- MgGeN₂ (I-42d, #122), magnesium diffusing interstitially, ion charge: 2, path: the easiest: ML-HSE06 on a learned potential's paths migration energy barrier 1.03 eV
- Ra₃YCo₂P₂ (P-1, #2): ML-DFT-r2SCAN incompressibility 25.5 GPa
- amorphous Ge₃₇In₂₉S₆Te₂₈: ML-r²SCAN+rVV10 (remark: a learned potential made the glass) formation energy E_f -0.08 eV/atom
- TiAl₄C₄ (P-3m1, #164): ML-DFT-HSE06 estimated energy gap 0.00 eV
- Fe solute in Al at 700 K: ML-DFT-r2SCAN grain boundary segregation free energy -0.35 eV
- Li₂MgAl₂₀ (I4/mmm, #139): ML-DFT-r2SCAN shear modulus of elasticity 37.5 GPa
- CuB₂F₈ (P2₁/c, #14): ML-DFT-r2SCAN shear modulus of elasticity 9.9 GPa
- Ni₅Ge₃(100) on top of Zn₂V₂O₇(110): ML-r²SCAN+rVV10 with HSE06 band edges (remark: this method failed a lab check) ΦBn 0.39 eV
- Li₂ZnSnTe₄ (Pc, #7): ML-DFT-r2SCAN high-frequency dielectric constant ε∞ (r2SCAN) 6.75
- Ru(10-10) with a Hf₃Al₃C₅(0001) overlayer: ML-r²SCAN+rVV10 (remark: this method failed a lab check) W_sep 4.20 J/m2
- Li₂Zn₂MnAl₂O₇ (P3m1, #156): ML-r²SCAN+U shear modulus of elasticity 63 GPa
- V3Ir on GaSb(110): ML-DFT-r2SCAN interfacial energy 1.19 J/m2
- TiVO₄ (Amm2, #38), neutral Va_V, V-rich limit: ML-r²SCAN+U formation energy 6.77 eV
- Fm-3m VH2(111) on Fm-3m SrS(100): ML-r²SCAN+rVV10 with HSE06 band edges (remark: this method failed a lab check) ΦBn 1.41 eV
- MgPd gate electrode on HfO₂: ML-DFT-r2SCAN (remark: a learned potential made the glass) rigid work of separation 1.93 J/m2
- Sr₃AlSb₃ (Cmce, #64), Alᵢ: ML-DD-RSH-CAM (remark: further charges may be stable) E(0/+) - E_VBM 1.07 eV